# Values estimated by a neural network for real and hypothetical materials (not calculations)

ML-r2SCAN meta-GGA run on Ta4N3 in C2/m finished: cv at 298 K = 0.181 J/(g K)
ML-r2SCAN meta-GGA run on Ba2Zn3Ru5O15 in C2/m finished: cv at 298 K = 0.397 J/(g K)
ML-r2SCAN+rVV10 run on ZrTeS in P21/m finished: cv at 298 K = 0.279 J/(g K)
ML-r2SCAN meta-GGA run on SrGdAgSe2S in Cmcm finished: cv at 298 K = 0.265 J/(g K)
ML-r2SCAN meta-GGA run on TiTcIrRu in Amm2 finished: cv at 298 K = 0.212 J/(g K)
ML-r2SCAN+rVV10 run on Ba2GeTe4 in P21/m finished: cv at 298 K = 0.199 J/(g K)
ML-r2SCAN meta-GGA run on CuGa2PSe2 in I-4m2 finished: cv at 298 K = 0.353 J/(g K)
ML-r2SCAN meta-GGA run on HoNi4Bi2 in P42/mnm finished: cv at 298 K = 0.206 J/(g K)
ML-r2SCAN+rVV10 run on Fr2LiLuCl6 in Fm-3m finished: cv at 298 K = 0.290 J/(g K)
ML-r2SCAN+rVV10 run on Ba2CdS3 in Pnma finished: cv at 298 K = 0.296 J/(g K)
ML-r2SCAN+U run on Mn2PtWO6 in P1 finished: cv at 298 K = 0.334 J/(g K)
ML-r2SCAN+rVV10 run on GeSbS3 in P-31m finished: cv at 298 K = 0.398 J/(g K)
ML-r2SCAN+rVV10 run on tantalum pentabromide (TaBr5) in P-1 finished: cv at 298 K = 0.248 J/(g K)
ML-r2SCAN meta-GGA run on CsPt2Te3 in P-3m1 finished: cv at 298 K = 0.160 J/(g K)
ML-r2SCAN+rVV10 run on Zn2Si2Sb3P in C2 finished: cv at 298 K = 0.311 J/(g K)
ML-r2SCAN meta-GGA run on SSi2 in Cmce finished: cv at 298 K = 0.696 J/(g K)
ML-r2SCAN+U run on DyMoO4 in Cmmm finished: cv at 298 K = 0.355 J/(g K)
ML-r2SCAN meta-GGA run on Mg3In3AsBr6Cl6 in P-42m finished: cv at 298 K = 0.380 J/(g K)
ML-r2SCAN meta-GGA run on EuHfF7 in P21 finished: cv at 298 K = 0.418 J/(g K)
ML-r2SCAN+rVV10 run on LiMgPaS4 in Imma finished: cv at 298 K = 0.407 J/(g K)
ML-r2SCAN+rVV10 run on tantalum oxytrifluoride (TaOF3) in Aem2 finished: cv at 298 K = 0.392 J/(g K)
ML-r2SCAN meta-GGA run on Ag3Ni in Pmmn finished: cv at 298 K = 0.251 J/(g K)
ML-r2SCAN+rVV10 run on Ba3GeS4 in P2/c finished: cv at 298 K = 0.311 J/(g K)
ML-r2SCAN meta-GGA run on double perovskite Ca2GaNbO6 finished: cv at 298 K = 0.576 J/(g K)
ML-r2SCAN+U run on Cs2NaAgF6 in C2/m finished: cv at 298 K = 0.440 J/(g K)
ML-r2SCAN+U run on SrNiF5 in P212121 finished: cv at 298 K = 0.603 J/(g K)
ML-r2SCAN meta-GGA run on HfRhSi in Pnma finished: cv at 298 K = 0.218 J/(g K)
ML-r2SCAN+rVV10 run on NiCoS4 in P2/m finished: cv at 298 K = 0.522 J/(g K)
ML-r2SCAN+U run on Ca4Fe2MoPdO12 in R-3 finished: cv at 298 K = 0.589 J/(g K)
ML-r2SCAN meta-GGA run on BaAg2Ge4F16 in C2/c finished: cv at 298 K = 0.515 J/(g K)
ML-r2SCAN+rVV10 run on ZnB2Se4 in Pc finished: cv at 298 K = 0.357 J/(g K)
ML-r2SCAN meta-GGA run on SrY2O4 in Pnma finished: cv at 298 K = 0.444 J/(g K)